Surrogate-model predictions

| Formula | Symmetry | Case | Theory | Remark | Result |
|---|---|---|---|---|---|
| HfZrO4 | Pc | Be_Zr–Si_Hf complex, alloy in an ordered configuration | ML-estimated HSE06 | - | pair binding energy (Fermi level at the host's own trapped hole's level, isolated defects minus complex) 0.92 eV |
| monoclinic ZrO2 | P21/c | interstitial H next to interstitial Zr | ML-estimated HSE06 | shallow levels aren't counted | transition level ε(+5/+3) measured from the VBM 2.81 eV |